Surrogate-model predictions

β-Si3N4 (space group P63/m), Al on Si's site next to Br on N's site | surrogate hybrid DFT (HSE06) | binding energy E_b for neutral pair from neutral constituents (energy released on pairing): 3.5 eV
α-quartz SiO2, N–Li complex (N_O–Li_Si) | ML-estimated hybrid DFT (HSE06) | binding energy E_b for Fermi energy at the valence band edge (energy released on pairing): 4.34 eV
HfZrO4 (space group Pc), Al on Hf's site next to K on Zr's site, an ordered alloy | surrogate hybrid DFT (HSE06) | binding energy E_b for (Al_Hf-K_Zr)′′′′ formed from Al_Hf′ + K_Zr′′′ (energy released on pairing): 0.19 eV
monoclinic ZrO2, Ca–Ba complex (Ca_Zr–Ba_Zr) | surrogate hybrid DFT (HSE06) | binding energy E_b for (Ba_Zr-Ca_Zr)′′′′ formed from Ba_Zr′′ + Ca_Zr′′ (energy released on pairing): -0.45 eV